Output of a DFT surrogate for known or invented materials

Crystal; Functional; Interfacial energy [J/m^2]
ErSi on H-terminated diamond(110); ML-DFT-r2SCAN; 0.47
ZrAl3 on a ZnO(0001) substrate; ML-DFT-r2SCAN; -3.59
Nb3Ir on a BP(110) substrate; ML-DFT-r2SCAN; 1.52
V on 4H-SiC(000-1); ML-DFT-r2SCAN; 0.77
TiB2 on a Si(111) substrate; ML-DFT-r2SCAN; 2.08
MgGa2 on a ZnO(10-10) substrate; ML-DFT-r2SCAN; -1.36
RhIn on a Ga2AsSb(001) substrate; ML-DFT-r2SCAN; 0.61
Y5Sn3 on an InGaAs2(001) substrate; ML-DFT-r2SCAN; -1.13
RuSb on Si(110); ML-DFT-r2SCAN; -0.20
YGa on InAlAs2(110); ML-DFT-r2SCAN; -0.70
Zr3In on a BP(110) substrate; ML-DFT-r2SCAN; 0.01
YB12 on a ZnO(0001) substrate; ML-DFT-r2SCAN; -2.03
Lu on an InAs(001) substrate; ML-DFT-r2SCAN; -2.84
V3Pt on a GaAs(110) substrate; ML-DFT-r2SCAN; 1.05
HfSi2 on a Ga2AsSb(001) substrate; ML-DFT-r2SCAN; 0.32
Mo5Si3 on an InP(110) substrate; ML-DFT-r2SCAN; 1.44
Au3Cu on a CdSe(000-1) substrate; ML-DFT-r2SCAN; 0.62
CaAl2 on a ZnS(001) substrate; ML-DFT-r2SCAN; -0.87
YGa on AlN(10-10); ML-DFT-r2SCAN; 1.51
LaPt5 on a Si(001) substrate; ML-DFT-r2SCAN; -0.87
HfOs on a ZnO(0001) substrate; ML-DFT-r2SCAN; -1.29
Ti5Sn3 on Cd2SeTe(110); ML-DFT-r2SCAN; 0.16
NiSi2 on an AlGaN2(0001) substrate; ML-DFT-r2SCAN; 1.16
Zr2Cu on an InP(110) substrate; ML-DFT-r2SCAN; -1.47
ScRh3 on a GaP(110) substrate; ML-DFT-r2SCAN; -0.47
GdSi on GaSb(001); ML-DFT-r2SCAN; 0.02
Ta2Co on a SiGe(110) substrate; ML-DFT-r2SCAN; 0.55
Pd2Ga on a SiGe(110) substrate; ML-DFT-r2SCAN; 0.48
Cr on a Si(001) substrate, with segregated W; ML-DFT-r2SCAN; 0.98
Pt3Ga on a BAs(110) substrate; ML-DFT-r2SCAN; 0.81
NbCr2 on a Si(001) substrate; ML-DFT-r2SCAN; 0.51
Pd5B2 on a diamond(110) substrate; ML-DFT-r2SCAN; 4.35